In place of calculations or measurements, all entries below give a machine-learned model's estimate of what the named method would yield. Some random noise has been added.

For reference, the estimated HSE06 association energy (neutral defects, > 0 is attractive) for a B interstitial neighboring a Hf-on-Sc substitution in cubic Sc2O3 is 0.2 eV.
For the binding energy E_b (positive means attraction) for neutral pair from neutral constituents for the As_La–Nb_i center in rhombohedral LaAlO3, the estimated HSE06 value is about 5.13 eV.
Estimated pair stabilization energy (energy saved by combining two neutral defects into a neutral complex) for a complex of the La_Mo substitutional defect and an added Cr atom on top of the layer at nearest-neighbour separation in single-layer MoSe<sub>2</sub> (estimated HSE06): 1.7 eV.
Within the estimated HSE06 approximation, the binding energy (positive if they attract) (between neutral defects) for the (Si_{Zr} + H_{i}) complex in monoclinic zirconium dioxide takes the value 1.6 eV.
Checked the estimated HSE06 binding energy (positive if they attract) (between neutral defects) for a magnesium–tungsten defect pair (Mg_Zr–Wᵢ) in O4 Si1 Zr1 (#141) and got 7.0 eV.
Estimated binding energy of the complex (positive if bound) for neutral defects for the sodium–hafnium complex (Na_Cu–Hf_Cu) in cuprite Cu2O (estimated HSE06): 0.7 eV.
We consider a defect pair of a Si substitutional on O and the Ag interstitial (Si_O–Agᵢ) in tetragonal germania, for which the estimated HSE06 Eb (neutral defects, energy released on pairing) is 2.96 eV.
